Estimated by a model fitted to DFT

| Formula | Symmetry | System | Method | Result |
|---|---|---|---|---|
| crystalline InGaZnO4, with Ga and Zn ordered in rows | - | W at a site normally held by Ga paired with the La_Zn substitutional defect at nearest-neighbour distance | estimated HSE06 | energy lowering upon pairing, La_Zn(+1) + W_Ga(+2) → La_Zn–W_Ga(+3) -0.5 eV |
| α-Al2O3 | - | single Se atom replacing O and substitutional Cl on the O site side by side | ML-estimated HSE06 | stabilization energy of the pair in Cl_O(+1) + Se_O(+3) → Cl_O–Se_O(+4) -0.49 eV |
| monoclinic hafnium(IV) oxide | P2_1/c, monoclinic | complex formed by a carbon substitutional on oxygen and the vanadium interstitial | ML-HSE06 | binding energy (positive if they attract) (C_O(+4) + vanadium_i(+3) → C_O–vanadium_i(+7)) -1.84 eV |
| h-boron nitride | P63/mmc, no. 194 | vanadium at an interstitial site complexed with hydrogen at an interstitial site | ML-HSE06 | E_bind (> 0 is attractive) for H(i) (q = +1) + vanadium(i) (q = +2) -> (H(i)-vanadium(i)) (q = +3) -1.56 eV |
| germanium | - | Sb on Ge's site next to Se on Ge's site | surrogate HSE06 | fixed-charge binding energy for Sb_Ge(+1) + Se_Ge(+2) + 2 e⁻ → Sb_Ge–Se_Ge(+1) 0.34 eV |
| diamond cubic Si | - | Mn at an interstitial site as a nearest neighbour of Pd substituting for Si | ML-HSE06 | binding energy with pair and constituents neutral 1.56 eV |
| 3C-SiC | F-43m | Fe_i-H_i complex | ML-estimated HSE06 | pair binding energy for a Fermi level at the valence band's top -0.24 eV |
| wurtzite AlN | - | Mn_Al substitutional defect adjacent to substitutional I on the N site | ML-estimated HSE06 | binding energy of the +3 complex -0.37 eV |